| crystal | symmetry | functional | ρλ figure of merit along the worst transport axis [×10⁻¹⁶ Ω m²] |
|---|---|---|---|
| GaScGe | P-62m, hexagonal | ML-r2SCAN | 28.5 |